Surrogate-model predictions

compound	symmetry	system	functional	binding energy Eb (positive = bound) for neutral defects [eV]
monoclinic HfO₂	P2₁/c, No. 14	nitrogen–iron defect pair (N(O)–Feᵢ)	ML-DFT-HSE06	2.65